Neither calculated nor measured, every value below is a machine-learned model's estimate of what the named method would find. Some random noise has been added.

Density functional theory with ML-r2SCAN puts the relaxed separation work for Ru(0001)/ZrC(110) (rock salt structure) with 8.0e14 P atoms per square centimetre between film and substrate (remark: not checked against measurements) at 2.7 J/m2.
According to ML-r2SCAN, the relaxed work of separation for the K(110)/GaN(10-10) (wurtzite structure) stack with an amount of P equivalent to 2/3 ML between the layers (remark: not checked against measurements) equals 0.77 J/m².
The ML-r2SCAN functional places the separation energy per unit area (after relaxation, impurity kept on the side that minimizes the energy) for the W(110)/Sr-ended SrVO3(001) (cubic perovskite structure) boundary decorated with Cl at 1 monolayer coverage (remark: not checked against measurements) at 1.7 J/m2.
The ML-r2SCAN+rVV10 number for the relaxed interfacial work of separation of Re(0001) on rutile-type TiO2(101) with 10.0 atoms of H per square nanometre between them (remark: this method failed a lab check: a work of adhesion's change between two substrates) is 0.63 J/m².
Estimated separation energy per unit area (after relaxation, impurity kept on the side that minimizes the energy) for the Rh(111)/CaCO3(10-14) (calcite structure) interface with Cl at a dose of 2.5e14 cm^-2 (remark: not checked against measurements) (ML-r2SCAN): about 0.1 J/m2.
In the ML-r2SCAN description of the Au(111)/α-MoB-type MoB(112) interface after the addition of F at a coverage of 0.31 ML (remark: not checked against measurements), the film-substrate work of separation (including relaxation, with the impurity remaining on the surface where it is more stable) is 0.82 J/m².
Question: For In2O3(110) (bixbyite structure) covered first with O at 1/4 monolayer coverage and then with Rh(001) (remark: not checked against measurements), what is the relaxed film-substrate work of separation in ML-r2SCAN? Answer: 0.94 J/m².
Turning to In(101) bonded to TiSi-ended Mn5Si3-type Ti5Si3(10-11) with 8.2e14 Mg atoms per square centimetre in between (remark: this method has passed no lab check, and failed one on pairs that react), the ML-r2SCAN+rVV10 relaxed separation work (lower of the values for leaving the impurity on the film or on the substrate) amounts to 1.54 J/m2.
In the ML-r2SCAN+rVV10 description of Au(111) deposited over F at a dose of 4.3e14 cm^-2 on WB(112) (α-MoB structure) (remark: this method has passed no lab check, and failed one on pairs that react), the relaxed work of separation (cost per unit area of detaching the film, with the impurity on the more favourable face) is about 1.22 J/m².
The table lists the ML-r2SCAN relaxed work of adhesion for Ag(001)/WSi2(001) (molybdenum disilicide structure) with N at 1/3 monolayer coverage between film and substrate (remark: not checked against measurements) as 1.2 J/m².
The ML-r2SCAN film-substrate work of separation (including relaxation, with the impurity remaining on the surface where it is more stable) for the Pt(001)/sinoite-type Si2N2O(110) boundary decorated with 6.9e14 Cl atoms per square centimetre (remark: not checked against measurements) is 0.4 J/m².
Our ML-r2SCAN+rVV10 estimate of the relaxed separation work (lower of the values for leaving the impurity on the film or on the substrate) for Re(0001) bonded to TiC(110) (rock salt structure) with H at 1/2 monolayer coverage in between (remark: this method has passed no lab check, and failed one on pairs that react) is about 4.1 J/m2.
The ML-r2SCAN number for the relaxed film-substrate work of separation of the Rh(111)/monoclinic tungsten trioxide-type WO3(010) interface with C at 9.0 atoms per nm² (remark: not checked against measurements) is about 0.67 J/m².
Based on ML-r2SCAN, the work of separation (relaxed separated slabs minus the joined interface, per unit area, with the impurity on its preferred side) for the CuAu(101)/TiSi2(010) (C49 structure) interface with 1.1e15 S atoms per square centimetre (remark: not checked against measurements) is estimated at 0.5 J/m².
